These calculated values have been blurred a little, so none is exact

compound; space group; case; theory; result
Hf0.5Zr0.5O2 in hafnia's polar orthorhombic form, with Hf and Zr in alternate (001) planes; -; C substituting for O next to substitutional Sc on the Hf sublattice; approximate HSE06; binding energy of the neutral pair 3.08 eV
monoclinic ZrO2; -; nearest-neighbor pair of La on the Zr site and Ca substituting for Zr; approximate HSE06; fixed-charge binding energy for Ca_Zr(-2) + La_Zr(-1) → Ca_Zr–La_Zr(-3) -0.3 eV
monoclinic HfO2; P21/c; nearest-neighbour pair of one Sn atom in place of a host Hf atom and a vacancy on the O sublattice; approximate HSE06; binding energy (positive if they attract) (Sn_Hf(-2) + v_O(0) → Sn_Hf–v_O(-2)) 1.39 eV
4H-carborundum; -; vanadium atom occupying a silicon lattice site next to a magnesium atom occupying a silicon lattice site; approximate HSE06 hybrid DFT; Eb (energy cost of separating the pair) for neutral defects 1.78 eV